Surrogate-model predictions

At the ML-r2SCAN+rVV10 level, rhombohedral Sr₃V₂O₈ (011̄2) covered by cubic SrTiO₃ (110) shows a work of separation per unit area of 1.3 J m-2.
At the ML-r2SCAN+rVV10 level, the interface between Ce (001) and C49-structured TiSi₂ (001) (remark: this method has passed no lab check, and failed one on pairs that react) shows an interface separation energy of 2.68 J m-2.
At the ML-r2SCAN+rVV10 level, cubic Rb₂S (110) covered by trigonal Ta₂C (011̄1) (remark: this method failed a lab check: work of separation) shows a work of separation per unit area of 1.2 J m-2.
At the ML-r2SCAN+rVV10 level, P63/mmc Ru2B3(10-12) on Pnma GaO2H(100) (remark: this method failed a lab check: work of separation) shows a work of separation per unit area of 1.13 J m-2.